Surrogate-model predictions

When a film of I4_1/amd Sn(110) on P6_3/mmc PtSn(10-11) is calculated with ML-estimated r2SCAN+rVV10, the interface separation energy is 2.2 J m⁻².
We ran ML-estimated r2SCAN+rVV10 on a film of I4/mmm Pt2Si(112) on P4/mmm Sr2Nb5O9(001) and found that its interface separation energy is 1.7 J m⁻².
When the Rh(001)/MoB2(10−14) interface is calculated with ML-estimated r2SCAN+rVV10 (remark: this method has passed no lab check, and failed one on pairs that react), the work of interfacial separation per unit area is 4.5 J m⁻².
We ran ML-estimated r2SCAN+rVV10 on a film of Pnma IrSi(010) on Fm-3m PtSn2(110) and found that its interface separation energy is 2.3 J m⁻².
We ran ML-estimated r2SCAN+rVV10 on Pb(001) on MoN(10−10) (δ-MoN structure) (remark: this method has passed no lab check, and failed one on pairs that react) and found that its work of interfacial separation per unit area is 1 J m⁻².
We ran ML-estimated r2SCAN+rVV10 on Fm-3m YB12(111) on P4/mmm FePt(001) and found that its interface separation energy is 6.2 J m⁻².
We ran ML-estimated r2SCAN+rVV10 on a film of Fm-3m Au(110) on C2/c Cu6Sn5(100) and found that its interface separation energy is 2.3 J m⁻².
When a film of Aem2 Ta3S2(010) on R-3m RbNdSe2(10-14) is calculated with ML-estimated r2SCAN+rVV10 (remark: this method failed a lab check: work of separation), the interface separation energy is 0.4 J m⁻².
We ran ML-estimated r2SCAN+rVV10 on a film of R-3m Sb(0001) on Pbam Ca2SnO4(010) (remark: this method failed a lab check: work of separation) and found that its interface separation energy is 0.6 J m⁻².
We ran ML-estimated r2SCAN+rVV10 on the Tl(0001)/Nb2C(0001) interface (remark: this method has passed no lab check, and failed one on pairs that react) and found that its work of interfacial separation per unit area is 2.3 J m⁻².
We ran ML-estimated r2SCAN+rVV10 on Pbam Bi2Al4O9(010) on Cmc21 Sr2Nb2O7(010) and found that its interface separation energy is 0.6 J m⁻².
When the La(111)/V-terminated VB2(0001) interface is calculated with ML-estimated r2SCAN+rVV10 (remark: this method has passed no lab check, and failed one on pairs that react), the work of interfacial separation per unit area is 3.1 J m⁻².